Read every value below as a machine-learned estimate of what the stated method would give, not as a calculation or measurement. Some random noise has been added.

In this work, the pair stabilization energy (energy saved by combining two neutral defects into a neutral complex) for the Nb_i defect and substitutional H on the O site side by side in InGaZnO4 at the surrogate HSE06 level is about 0.99 eV.
Based on surrogate r2SCAN, the segregation energy for an interstitial Ru atom at the interface of Si(001) with an overlayer of amorphous Hf2La2O7 (remark: an idealized interface; a learned potential made the glass) is estimated at about 0.1 eV.
The value we adopt for the surrogate HSE06 binding energy (energy released when two neutral defects form a neutral pair) of one P atom in place of a host Mg atom next to the Cl_O substitutional defect in rock-salt MgO is 0.4 eV.
In the surrogate r2SCAN description of an extra F atom between lattice sites at the Si(001) face beneath a layer of Pt (remark: an idealized interface), the bulk-to-interface segregation energy is -0.8 eV.
Surrogate HSE06 puts the trap binding energy (last interstitial only, all species neutral, positive if trapped) for the vacancy-centred Mg2V cluster in Ge (Fd-3m) with a single Na interstitial attached at about 1.7 eV.
Q: What is the surrogate r2SCAN+rVV10 relaxed work of separation for V(110)/lithium niobate-type LiTaO3(10-10) with 6.4e14 atoms/cm² of Cr between film and substrate (remark: this method failed a lab check: a work of adhesion's change between two substrates)? A: 2.1 J/m².
In the surrogate r2SCAN description of the As_Ge substitutional defect at the interface of Ge(110) with an overlayer of NbGe2 (remark: an idealized interface), the segregation energy (energy change on moving the dopant from inside the semiconductor to its most stable interface site) is -1.1 eV.
